The following values are all machine-learning estimates of the named functional's results, rather than calculations or measurements. Some random noise has been added.

The value we adopt for the ML-predicted HSE06 binding energy of the complex (positive = bound) for neutral defects of Bi on O's site next to Si on O's site in alpha-quartz GeO2 (P3121) is 0.8 eV.
Turning to O-site Bi neighboring an O interstitial in C-type Y2O3, the ML-predicted HSE06 pair binding energy (neutral pair from neutral constituents, positive if bound) amounts to 2.1 eV.
At the ML-predicted HSE06 level, the pairing energy for neutral defects (positive = bound) for lanthanum-site niobium next to a boron interstitial ($\mathrm{Nb_{La}}$–$\mathrm{B_{i}}$) in hexagonal lanthanum oxide (P-3m1, No. 164) is 1.8 eV.
Based on ML-predicted HSE06, the E_b (positive means attraction) for neutral pair from neutral constituents for P(O)–W(i) in antiferrodistortive TiSrO3 is estimated at about 3.8 eV.
The value we adopt for the ML-predicted HSE06 binding energy of the complex for neutral defects (energy cost of separating the pair) of a nearest-neighbor Bi_P–V_P pair in zinc-blende gallium(III) phosphide (F-43m) is about 0.75 eV.
Estimated binding energy (positive if they attract) (between neutral defects) for a vacancy of O next to Bi on Sr's site in tetragonal SrTiO3 (I4/mcm) (ML-predicted HSE06): -0.2 eV.
The table lists the ML-predicted HSE06 binding energy of the complex (neutral defects, energy released on pairing) for Si-site Pt next to O-site S in quartz (silicon(IV) oxide) (P3221) as about 2.63 eV.
For the Hf_Ga–Cl_i pair in monoclinic gallium(III) oxide, we find the ML-predicted HSE06 binding energy E_b for neutral defects (energy cost of separating the pair) to be 3.2 eV.
In the ML-predicted HSE06 description of a chlorine-on-oxygen substitution next to a manganese-on-magnesium substitution in magnesium oxide MgO (Fm-3m), the association energy (isolated defects minus complex) for neutral defects is 1.99 eV.
With the ML-predicted HSE06 functional, the binding energy (positive if they attract) (between neutral defects) for Si on Se's site next to interstitial vanadium in 2H-WSe2 (P63/mmc) works out to 2.29 eV.
In the case of Ga_Y–Coᵢ in cubic yttrium sesquioxide, the pair binding energy (neutral pair from neutral constituents, positive means attraction) from ML-predicted HSE06 is 2.3 eV.
ML-predicted HSE06 binding energy (positive if they attract) (between neutral defects) for C on La's site next to Se on O's site in rhombohedral LaAlO3 (R-3c): 1.9 eV.
ML-predicted HSE06 | the nearest-neighbour pair of a single Cr atom replacing Mo and substitutional Co on the Mo site in monolayer MoSe2 | pair dissociation energy (energy needed to split the neutral pair into isolated neutral defects) | 1.0 eV
In the case of La on Zr's site next to Sb on O's site in monoclinic ZrO2 (P21/c), the Eb for neutral defects (energy released on pairing) from ML-predicted HSE06 is 1.4 eV.
Going by ML-predicted HSE06, the complex binding energy (neutral pair from neutral constituents, energy released on pairing) for a B interstitial defect paired with Ba at the Si position in 3C-silicon carbide (F-43m) should be 2.7 eV.
